At the ML-HSE06 with spin–orbit coupling level, the junction between Zn0.375Mg0.625Se0.625Te0.375 and AlAs0.5P0.5, coherently strained to (001)-oriented GaAs (remark: this method failed a lab check) shows a VBO (Zn0.375Mg0.625Se0.625Te0.375 relative to AlAs0.5P0.5) of 0.07 eV.
According to ML-HSE06 with spin–orbit coupling, GaSb/CdSe0.75Te0.25 on In0.625Al0.375As(001) (remark: this method failed a lab check) has a VBO (GaSb relative to CdSe0.75Te0.25) of 1.16 eV.
According to ML-HSE06 with spin–orbit coupling, the junction between Al0.0625Ga0.9375N and In0.125Al0.75Ga0.125N, coherently strained to (0001)-oriented GaN (remark: this method failed a lab check) has a VBO (Al0.0625Ga0.9375N relative to In0.125Al0.75Ga0.125N) of 0.30 eV.
At the ML-HSE06 with spin–orbit coupling level, the junction between indium nitride and In0.3125Al0.5625Ga0.125N, coherently strained to (0001)-oriented GaN (remark: this method failed a lab check) shows a VBO (InN relative to In0.3125Al0.5625Ga0.125N) of 0.76 eV.
At the ML-HSE06 with spin–orbit coupling level, the junction between Si0.625Ge0.375 and In0.8125Al0.1875As, coherently strained to (001)-oriented GaAs (remark: this method failed a lab check) shows a VBO (Si0.625Ge0.375 relative to In0.8125Al0.1875As) of -0.05 eV.
At the ML-HSE06 with spin–orbit coupling level, the junction between Al0.6875Ga0.3125P and GaAs0.875P0.125, coherently strained to (001)-oriented GaAs (remark: this method failed a lab check) shows a VBO (Al0.6875Ga0.3125P relative to GaAs0.875P0.125) of -0.68 eV.
According to ML-HSE06 with spin–orbit coupling, the junction between Al0.25Ga0.75As0.0625Sb0.9375 and In0.4375Al0.5625As0.3125Sb0.6875, coherently strained to (001)-oriented In0.75Al0.25As (remark: this method failed a lab check) has a VBO (Al0.25Ga0.75As0.0625Sb0.9375 relative to In0.4375Al0.5625As0.3125Sb0.6875) of 0.20 eV.
At the ML-HSE06 with spin–orbit coupling level, Si0.1875Ge0.8125/Si0.625Ge0.375 on GaAs(110) (remark: this method failed a lab check) shows a VBO (Si0.1875Ge0.8125 relative to Si0.625Ge0.375) of 0.27 eV.
According to ML-HSE06 with spin–orbit coupling, the junction between In0.875Al0.125As and In0.25Ga0.75Sb, coherently strained to (110)-oriented GaSb (remark: this method failed a lab check) has a VBO (In0.875Al0.125As relative to In0.25Ga0.75Sb) of -0.75 eV.
At the ML-HSE06 with spin–orbit coupling level, the junction between Al0.25Ga0.75As0.5P0.5 and In0.9375Ga0.0625As0.125P0.875, coherently strained to (001)-oriented GaAs (remark: this method failed a lab check) shows a VBO (Al0.25Ga0.75As0.5P0.5 relative to In0.9375Ga0.0625As0.125P0.875) of -0.07 eV.
At the ML-HSE06 with spin–orbit coupling level, the junction between indium phosphide and In0.6875Ga0.3125As0.5P0.5, coherently strained to (001)-oriented InP (remark: this method failed a lab check) shows a VBO (InP relative to In0.6875Ga0.3125As0.5P0.5) of -0.27 eV.
At the ML-HSE06 with spin–orbit coupling level, the junction between AlAs0.8125Sb0.1875 and GaAs0.625P0.375, coherently strained to (001)-oriented AlP (remark: this method failed a lab check) shows a VBO (AlAs0.8125Sb0.1875 relative to GaAs0.625P0.375) of 0.04 eV.